A fitted model's guesses for real and hypothetical materials

With ML-DFT-r2SCAN, we obtain for BiGa2In3 (Pn-3m) a Debye temperature of 117 K.
Calculations on FeCo2GeO6 (R3) with ML-r2SCAN+U shifted to the HSE06 gap yield a refractive index n (λ = 589 nm) of 2.34.